Values estimated by a neural network (not calculations):

ML-r²SCAN gives RbSr2AsPt3Au4 (P21) an elastic constant C11 of 107 GPa.